Estimated by a model fitted to DFT

## Mo (110) on NbSi2 (11−21)
ML-r2SCAN+rVV10 results
remark: this method has passed no lab check, and failed one on pairs that react
interfacial cleavage energy: 4.4 J m-2